Estimates for ideal, clean interfaces

| Crystal | Method | Remark | Ideal work of separation [J/m²] |
|---|---|---|---|
| LuRh₂(110) on a CdTe(110) substrate | ML-r²SCAN+rVV10 | this method failed a lab check: work of separation | 1.83 |
| LaMg₂(111) on a RuAs₂(010) substrate | ML-r²SCAN+rVV10 | this method failed a lab check: work of separation | 2.76 |
| Tc(0001) on a LaRh₂(111) substrate | ML-r²SCAN+rVV10 | - | 3.21 |
| Ta₅B₆(010) on a Ni₂In₃(0001) substrate | ML-r²SCAN+rVV10 | - | 2.29 |
| InI(010) on a Ge(111) substrate | ML-r²SCAN+rVV10 | - | 0.77 |
| Nb₂AlC(0001) on an InSb(110) substrate | ML-r²SCAN+rVV10 | this method failed a lab check: work of separation | 2.53 |
| MoSi₂(001) on a LaBr₃(112̄0) substrate | ML-r²SCAN+rVV10 | this method failed a lab check: work of separation | 0.54 |
| I4/m Hf5Te4(110) on P63/mmc LiO(10-12) | ML-r²SCAN+rVV10 | this method failed a lab check: work of separation | 3.13 |
| Pm-3m TiTc(110) on I4/mcm Ta2Si(211) | ML-r²SCAN+rVV10 | - | 5.08 |
| ZrGe₂(010) on a Zr(101̄1) substrate | ML-r²SCAN+rVV10 | - | 3.9 |
| F-43m NbFeSb(110) on Fm-3m Li2S(110) | ML-r²SCAN+rVV10 | - | 1.42 |
| Nb₂O₅(100) on a Sb₂TeSe₂(0001) substrate | ML-r²SCAN+rVV10 | - | 0.31 |
| R32 Ni3Se2(01-12) on Fm-3m Cu(100) | ML-r²SCAN+rVV10 | - | 1.52 |
| BeS(100) on a SiO₂(001) [P4₁2₁2] substrate | ML-r²SCAN+rVV10 | - | 2.94 |
| β-MoTe₂(001) on an AlGaN₂(110) [wurtzite (10-10)] substrate | ML-r²SCAN+rVV10 | this method failed a lab check: work of separation | 0.46 |
| Ni₃Sn₄(100) on a Mo(110) substrate | ML-r²SCAN+rVV10 | - | 3.54 |
| TeO₂(110) on a RbNdSe₂(0001) substrate | ML-r²SCAN+rVV10 | - | 0.8 |
| Pm-3m BaNbO3(111) on Im-3m Na(111) | ML-r²SCAN+rVV10 | - | 1.08 |
| Fd-3m LuIr2(100) on R-3m HgIn(11-20) | ML-r²SCAN+rVV10 | - | 2.71 |
| interface between Rh(001) and B-terminated aluminium diboride-type AlB₂(0001) | ML-r²SCAN+rVV10 | this method has passed no lab check, and failed one on pairs that react | 4.61 |
| β-MoTe₂(001) on a Cu₃Ge(001) substrate | ML-r²SCAN+rVV10 | - | 0.82 |
| interface between Al(111) and rock salt-type CaO(110) | ML-r²SCAN+rVV10 | this method failed a lab check: a work of adhesion's change between two substrates | 1.73 |
| Cmcm Y3Ge4(001) on P6/mmm TaB2(10-11) | ML-r²SCAN+rVV10 | - | 2.06 |
| Ti₃AlC(110) on a trigonal SiO₂(101̄1) substrate | ML-r²SCAN+rVV10 | this method failed a lab check: work of separation | 3.23 |
| Pm-3m RuAl(100) on P6/mmm YGa2(10-11) | ML-r²SCAN+rVV10 | - | 4.5 |
| Tm(0001) on a TaP(101) substrate | ML-r²SCAN+rVV10 | - | 4.12 |
| Ru(0001) on a PbF₂(111) substrate | ML-r²SCAN+rVV10 | this method failed a lab check: work of separation | 0.89 |